Estimated by a model fitted to DFT

| compound | method | remark | result |
|---|---|---|---|
| cubic YIr₂(100) grown on hexagonal Ti₂InN(0001) | ML-predicted r²SCAN+rVV10 | - | work of separation per unit area 4.72 J m⁻² |
| hexagonal SrPd₅(0001) grown on fcc Ac(111) | ML-predicted r²SCAN+rVV10 | - | work of separation per unit area 3.96 J m⁻² |
| Fm-3m Cu(100) on Pm-3m TbZn(111) | ML-predicted r²SCAN+rVV10 | - | work of separation per unit area 2.74 J m⁻² |
| tetragonal MoSi₂(001) grown on cubic LaH₂(110) | ML-predicted r²SCAN+rVV10 | - | work of separation per unit area 1.91 J m⁻² |
| cubic LaNi₂(111) grown on cubic Fe₄N(100) | ML-predicted r²SCAN+rVV10 | - | work of separation per unit area 2.93 J m⁻² |
| β′-NbRu(110) grown on hexagonal Li₃As(10-11) | ML-predicted r²SCAN+rVV10 | this method failed a lab check: work of separation | work of separation per unit area 1.97 J m⁻² |
| γ-AgI(100) grown on cubic BaZrO₃(100) | ML-predicted r²SCAN+rVV10 | - | work of separation per unit area 0.56 J m⁻² |
| InSe(0001) (P6₃/mmc) grown on rhombohedral BaNiF₆(11-20) | ML-predicted r²SCAN+rVV10 | - | work of separation per unit area 0.25 J m⁻² |
| trigonal Ti₃O(0001) grown on antiperovskite Ti₃InN(111) | ML-predicted r²SCAN+rVV10 | - | work of separation per unit area 4.88 J m⁻² |
| orthorhombic MoP₂(010) grown on monoclinic Ca₃V₂O₈(201) | ML-predicted r²SCAN+rVV10 | this method failed a lab check: work of separation | work of separation per unit area 0.57 J m⁻² |
| hexagonal Ti(0001) grown on orthorhombic Bi₂O₂S(021) | ML-predicted r²SCAN+rVV10 | this method failed a lab check: work of separation | work of separation per unit area 3.93 J m⁻² |
| Pm-3m ErMg(111) on Fd-3m Si(111) | ML-predicted r²SCAN+rVV10 | this method failed a lab check: work of separation | work of separation per unit area 3.19 J m⁻² |
| hexagonal Nb₃Se₄(10-10) grown on tetragonal K₂PdCl₄(001) | ML-predicted r²SCAN+rVV10 | this method failed a lab check: work of separation | work of separation per unit area 1.12 J m⁻² |
| hexagonal ZrNi₃(0001) grown on cubic ScS(100) | ML-predicted r²SCAN+rVV10 | - | work of separation per unit area 1.84 J m⁻² |
| Pbam Y4C5(100) on P-3m1 SrMg2N2(0001) | ML-predicted r²SCAN+rVV10 | this method failed a lab check: work of separation | work of separation per unit area 1.06 J m⁻² |
| cubic YNiBi(100) grown on fluorite-type HgF₂(100) | ML-predicted r²SCAN+rVV10 | - | work of separation per unit area 3.13 J m⁻² |
| tetragonal MnO₂(100) grown on SiC(100) (F-43m) | ML-predicted r²SCAN+rVV10 | - | work of separation per unit area 4.21 J m⁻² |
| cubic RhSi(100) grown on orthorhombic Ba₂ZnAs₂(110) | ML-predicted r²SCAN+rVV10 | this method failed a lab check: work of separation | work of separation per unit area 1.19 J m⁻² |
| hexagonal Hf₅Si₃(10-10) grown on orthorhombic Ru₂Si(001) | ML-predicted r²SCAN+rVV10 | - | work of separation per unit area 4.71 J m⁻² |
| interface between Pt₃Sn(111) and ZnF₂(110) | ML-predicted r²SCAN+rVV10 | this method failed a lab check: a work of adhesion's change between two substrates | interface separation energy 0.77 J m⁻² |
| P63/mmc Ru(0001) on Pm-3m MgAu(110) | ML-predicted r²SCAN+rVV10 | - | work of separation per unit area 3.04 J m⁻² |
| orthorhombic Pb₃O₄(110) grown on hexagonal BeO(10-10) | ML-predicted r²SCAN+rVV10 | - | work of separation per unit area 0.46 J m⁻² |
| R-3 ZnPdF6(0001) on R-3c InF3(0001) | ML-predicted r²SCAN+rVV10 | - | work of separation per unit area 0.76 J m⁻² |
| hexagonal MgB₂(0001) grown on cubic Fe₄N(111) | ML-predicted r²SCAN+rVV10 | - | work of separation per unit area 5.88 J m⁻² |
| orthorhombic AuSn₄(001) grown on hexagonal InGaO₃(0001) | ML-predicted r²SCAN+rVV10 | this method failed a lab check: work of separation | work of separation per unit area 0.91 J m⁻² |
| Fd-3m Ti2C(110) on I41/amd Sn(110) | ML-predicted r²SCAN+rVV10 | - | work of separation per unit area 3.68 J m⁻² |
| P63/mmc Ti2AlN(0001) on Fm-3m K2Te(111) | ML-predicted r²SCAN+rVV10 | this method failed a lab check: work of separation | work of separation per unit area 1.01 J m⁻² |
| fcc Cu(110) grown on rutile IrO₂(110) | ML-predicted r²SCAN+rVV10 | - | work of separation per unit area 2.39 J m⁻² |
| fcc Au(110) grown on rhombohedral NiS(02-21) | ML-predicted r²SCAN+rVV10 | - | work of separation per unit area 1.45 J m⁻² |
| P3121 BeF2(10-10) on I-42d CuGaSe2(101) | ML-predicted r²SCAN+rVV10 | - | work of separation per unit area 0.59 J m⁻² |
| interface between Pt₃Sn(111) and VN(110) | ML-predicted r²SCAN+rVV10 | this method has passed no lab check, and failed one on pairs that react | interface separation energy 2.8 J m⁻² |
| tetragonal Zr₃Si(100) grown on stannite Ag₂ZnSnS₄(001) | ML-predicted r²SCAN+rVV10 | this method failed a lab check: work of separation | work of separation per unit area 2.88 J m⁻² |